Learned estimates of DFT results for materials that may not exist (not simulated directly):

* RbLi(NO3)2 (space group Pc, no. 7): ML-r²SCAN low-frequency dielectric constant 4.72
* Y9Tl4Cd6S12Cl19 (space group C2/m, no. 12): ML-r²SCAN low-frequency dielectric constant 13.4
* Ag2ThI6 (space group C2/m, no. 12): ML-r2SCAN and r2SCAN+rVV10 low-frequency dielectric constant 8.3
* zircon-type DyVO4: ML-r²SCAN low-frequency dielectric constant 11.2